According to ML-DFT (r2SCAN), tetragonal GaAsO4 in P-42_1m has an electronic permittivity by r2SCAN of 4.23. At the ML-DFT (r2SCAN) level, a film of crystalline W3ZrC4 on amorphous HfSiO4 (remark: a learned potential made the glass; this method failed a lab check) shows an effective work function of 4.36 eV. At the ML-r2SCAN+rVV10 with HSE06 band edges level, a film of Cd (0001) on ZrO2-terminated cubic perovskite-structured BaZrO3 (001) shows an electron barrier of 1.56 eV. At the ML-r2SCAN+rVV10 with HSE06 band edges level, CuBS2 (110) on top of GeAsSe (001) shows a valence offset (film less substrate) of 0.13 eV. According to ML-DFT (r2SCAN), cubic Hf2Ba2Si3O12 in P2_13 has a hole mass of 14.9 m_e. At the ML-r2SCAN+rVV10 with HSE06 band edges level, the Ca (110)/KTaO3 (110) contact (remark: this method failed a lab check) shows an electron barrier of -0.28 eV. At the ML-DFT (PBEsol) level, orthorhombic V4Au3 in Immm shows a bulk modulus of 191 GPa. At the ML-r2SCAN+rVV10 level, double-layer Nb2AgTe4 (remark: this method failed a lab check) shows a work of separation of 0.449 J/m². According to ML-r2SCAN+rVV10, a RhTe2 contact to 1L-SnSe has a unrelaxed work of separation of 0.43 J/m². According to ML-r2SCAN+rVV10, orthorhombic AlYSr2Te5 in Cmc2_1 has a hole mass of 0.76 m_e. According to ML-r2SCAN+rVV10 with HSE06 band edges, P-3m1 SrMg2As2(0001) on F-43m ZnTe(110) has a valence offset (film less substrate) of 0.13 eV. At the ML-DFT (r2SCAN) level, a dilute Si solute in bcc Ta shows a heat of solution from its element of -0.68 eV.